Estimated by a model fitted to DFT

compound & symmetry & system & functional & remark & result \\
\hline
β-Ga2O3 & C2/m, No. 12 & Sn–Li complex (Sn_Ga–Li_i) & ML-predicted HSE06 & - & binding energy (positive if they attract) (Sn_Ga(+1) + Li_i(+1) → Sn_Ga–Li_i(+2)) -0.39 eV \\
2H-MoS2 & - & Mg–Cl complex (Mg_Mo–Cl_i) & estimated HSE06 & shallow levels aren't counted & transition level above valence band (0/-1) 0.29 eV \\
hexagonal La2O3 & - & B–N complex (B_La–N_O) & ML-predicted HSE06 & shallow levels aren't counted & transition level above valence band (-1/-3) 4.72 eV \\
polar orthorhombic HfO2 & Pca2_1, No. 29 & Be–Si complex (Be_Hf–Si_Hf) & ML-HSE06 & shallow levels aren't counted & transition level above valence band (0/-2) 1.65 eV \\
monoclinic ZrO2 & - & S–Co complex (S_O–Co_i) & ML-predicted HSE06 & shallow levels aren't counted & transition level below conduction band (+6/+5) 4.23 eV \\
cuprite Cu2O & - & In hopping between interstitial positions, 3+ charge state & ML-estimated r²SCAN & - & migration barrier 0.74 eV \\
4H-SiC & P63mc & F on C's site next to Pt on C's site & ML-HSE06 & - & binding energy (positive if they attract) (F_C(0) + Pt_C(-1) → F_C–Pt_C(-1)) 2.36 eV \\
α-quartz SiO2 & P3_221, No. 154 & Ge–Cu complex (Ge_Si–Cu_i) & ML-HSE06 & - & binding energy (positive if they attract) (Ge_Si(0) + Cu_i(+2) → Ge_Si–Cu_i(+2)) 0.04 eV \\
zinc blende GaAs & - & Na–C complex (Na_Ga–C_i) & ML-estimated HSE06 & shallow levels aren't counted & transition level above valence band (-1/-2) 0.84 eV \\
zinc blende BAs & - & V_B-mediated Lu_B diffusion, 1+ charge state & ML-estimated r²SCAN & - & migration barrier 4.09 eV \\
2H-WSe2 & P6_3/mmc, No. 194 & Se–Sr complex (Se_W–Sr_W) & surrogate HSE06 & - & binding energy (positive if they attract) (Se_W(-1) + Sr_W(-2) → Se_W–Sr_W(-3)) 0.37 eV \\
diamond-cubic Ge & - & Sn hopping between interstitial positions, 1+ charge state & ML-r²SCAN & - & migration barrier 1.05 eV \\
zinc blende ZnSe & - & Lu–vacancy complex (Lu_Zn–V_Zn) & ML-estimated HSE06 & shallow levels aren't counted & transition level above valence band (+1/0) 0.34 eV \\
rock salt MgO & - & Nb–vacancy complex (Nb_Mg–V_O) & estimated HSE06 & - & binding energy (positive if they attract) (Nb_Mg(0) + v_O(0) + e⁻ → Nb_Mg–v_O(-1)) 1.08 eV \\
LiTaO3 & R3c & S migration by the interstitial mechanism, rhombohedral, charge -2 & surrogate r²SCAN & - & migration barrier 1.2 eV \\
zinc blende ZnTe & - & V_Zn-mediated Hf_Zn diffusion, 1- charge state & ML-HSE06 & - & migration barrier 1.56 eV \\